Output of a DFT surrogate (not first-principles results):

At the ML-HSE06+SOC level, In0.6875Ga0.3125As/GaAs0.875Sb0.125 on InP(001) (remark: this method failed a lab check) shows a hole barrier from the first layer into the second of -0.20 eV.
At the ML-HSE06+SOC level, the HgxMg1−xS (x = 0.375)/AlxGa1−xAs (x = 0.375) heterojunction, coherently strained to (001)-oriented GaAs (remark: this method failed a lab check) shows a hole barrier from the first layer into the second of -1.34 eV.
At the ML-HSE06+SOC level, the In0.875Ga0.125As0.8125P0.1875/CdxMg1−xS (x = 0.5) heterojunction, coherently strained to (110)-oriented InAs (remark: this method failed a lab check) shows a hole barrier from the first layer into the second of 1.55 eV.
According to ML-HSE06+SOC, InAs/Hg0.1875Cd0.8125Se on InP(001) (remark: this method failed a lab check) has a hole barrier from the first layer into the second of 0.66 eV.
At the ML-HSE06+SOC level, the AlAs1−xSbx (x = 0.0625)/InxAl1−xAs (x = 0.5625) heterojunction, coherently strained to (110)-oriented AlAs0.4375Sb0.5625 (remark: this method failed a lab check) shows a hole barrier from the first layer into the second of -0.05 eV.
At the ML-HSE06+SOC level, the InxGa1−xP (x = 0.5625)/AlxGa1−xP (x = 0.9375) heterojunction, coherently strained to (001)-oriented GaAs0.625Sb0.375 (remark: this method failed a lab check) shows a hole barrier from the first layer into the second of 0.29 eV.
At the ML-HSE06+SOC level, the AlAs1−xSbx (x = 0.125)/ZnS1−xSex (x = 0.75) heterojunction, coherently strained to (001)-oriented InP (remark: this method failed a lab check) shows a hole barrier from the first layer into the second of 0.63 eV.
At the ML-HSE06+SOC level, the In0.1875Ga0.8125As0.25Sb0.75/InAs0.375P0.1875Sb0.4375 heterojunction, coherently strained to (001)-oriented GaAs (remark: this method failed a lab check) shows a hole barrier from the first layer into the second of 0.15 eV.
According to ML-HSE06+SOC, the Hg0.25Zn0.625Mg0.125Se/InP heterojunction, coherently strained to (001)-oriented InP (remark: this method failed a lab check) has a hole barrier from the first layer into the second of -0.21 eV.
At the ML-HSE06+SOC level, the Al0.5625Ga0.4375As0.9375Sb0.0625/InxAl1−xP (x = 0.25) heterojunction, coherently strained to (001)-oriented GaAs (remark: this method failed a lab check) shows a hole barrier from the first layer into the second of 0.68 eV.
According to ML-HSE06+SOC, In0.75Ga0.25As/In0.125Al0.875As on In0.0625Ga0.9375As(001) (remark: this method failed a lab check) has a hole barrier from the first layer into the second of 0.68 eV.
At the ML-HSE06+SOC level, Zn0.3125Cd0.6875Se/In0.25Ga0.75As on InP(110) (remark: this method failed a lab check) shows a hole barrier from the first layer into the second of -0.87 eV.
According to ML-HSE06+SOC, the In0.4375Al0.375Ga0.1875As/Si0.75Ge0.125Sn0.125 heterojunction, coherently strained to (001)-oriented Si0.25Ge0.75 (remark: this method failed a lab check) has a hole barrier from the first layer into the second of -0.17 eV.
According to ML-HSE06+SOC, the GaAs1−xSbx (x = 0.75)/Al0.125Ga0.875As0.1875Sb0.8125 heterojunction, coherently strained to (110)-oriented GaSb (remark: this method failed a lab check) has a hole barrier from the first layer into the second of 0.04 eV.
According to ML-HSE06+SOC, the InP/In0.4375Ga0.5625As0.25P0.75 heterojunction, coherently strained to (110)-oriented InP (remark: this method failed a lab check) has a hole barrier from the first layer into the second of -0.26 eV.
According to ML-HSE06+SOC, the InxAl1−xAs (x = 0.0625)/InAs1−xPx (x = 0.4375) heterojunction, coherently strained to (001)-oriented InP0.875Sb0.125 (remark: this method failed a lab check) has a hole barrier from the first layer into the second of -0.13 eV.